Estimates for ideal, clean interfaces

formula	method	remark	work of separation [J/m²]
P63/mmc Hf(0001) on P63/mmc Ti3AlC2(0001)	ML-r2SCAN+rVV10	-	4.4
orthorhombic VB(111) on a rhombohedral GeTe(11-20) substrate	ML-r2SCAN+rVV10	this method failed a lab check: work of separation	1.9
Pm-3m HfRu(110) on P21/m ZrS3(001)	ML-r2SCAN+rVV10	this method failed a lab check: work of separation	2.2
hexagonal Mg(10-10) on a rhombohedral NaN<sub>3</sub>(11-20) substrate	ML-r2SCAN+rVV10	this method failed a lab check: work of separation	0.5
tetragonal Pd<sub>4</sub>S(100) on a monoclinic Cu<sub>2</sub>SiS<sub>3</sub>(010) substrate	ML-r2SCAN+rVV10	this method failed a lab check: work of separation	2
cubic BaF<sub>2</sub>(110) on a half-Heusler LiAlSi(110) substrate	ML-r2SCAN+rVV10	-	1
Pnma SnSe(100) on P-3m1 CaCd2As2(10-11)	ML-r2SCAN+rVV10	-	0.5
3C-Ag(110) on a face-centered cubic Al(111) substrate	ML-r2SCAN+rVV10	-	1.9
GaN(10−10)/Ni(111) interface	ML-r2SCAN+rVV10	this method failed its lab check	2.6
orthorhombic Y<sub>3</sub>Ge<sub>4</sub>(001) on an orthorhombic ZrTe<sub>5</sub>(010) substrate	ML-r2SCAN+rVV10	-	0.9
I41md NbP(103) on Fm-3m BaO(100)	ML-r2SCAN+rVV10	this method failed a lab check: work of separation	0.9
hexagonal TaS<sub>2</sub>(0001) on a monoclinic Zn<sub>2</sub>V<sub>2</sub>O<sub>7</sub>(110) substrate	ML-r2SCAN+rVV10	this method failed a lab check: work of separation	0.3
P-3m1 HfTe2(0001) on P63/m Ba4Ta2O9(0001)	ML-r2SCAN+rVV10	this method failed a lab check: work of separation	0.3
cubic ZrMo<sub>2</sub>(100) on an orthorhombic Cu<sub>2</sub>GeTe<sub>3</sub>(101) substrate	ML-r2SCAN+rVV10	-	3.3
R-3m RbTmO2(10-14) on Pnnm CaCl2(010)	ML-r2SCAN+rVV10	-	0.5
orthorhombic IrGe(011) on an orthorhombic La<sub>3</sub>TaO<sub>7</sub>(001) substrate	ML-r2SCAN+rVV10	this method failed a lab check: work of separation	1.7
hexagonal WSe<sub>2</sub>(0001) on a hexagonal Li<sub>3</sub>As(10-10) substrate	ML-r2SCAN+rVV10	-	0.4
Fm-3m Rb2Se(110) on Pna21 BiInO3(110)	ML-r2SCAN+rVV10	-	0.8
Pm-3m SmRh(100) on P3121 GeO2(01-11)	ML-r2SCAN+rVV10	this method failed a lab check: work of separation	3.7
Fm-3m Co2FeAl(111) on P63/mmc Be(0001)	ML-r2SCAN+rVV10	-	4.7
cubic VN(100) on a 4H SiC(11-20) substrate	ML-r2SCAN+rVV10	this method failed a lab check: work of separation	2
polar orthorhombic hafnia-type ZrO<sub>2</sub>(110)/Ag(111) interface	ML-r2SCAN+rVV10	this method failed a lab check: a work of adhesion's change between two substrates	0.9
hexagonal Zr<sub>5</sub>Ge<sub>3</sub>(10-10) on a cubic NbC(100) substrate	ML-r2SCAN+rVV10	-	3.3
rhombohedral Zr<sub>3</sub>O(0001) on a tetragonal CuAlSe<sub>2</sub>(103) substrate	ML-r2SCAN+rVV10	this method failed a lab check: work of separation	2.7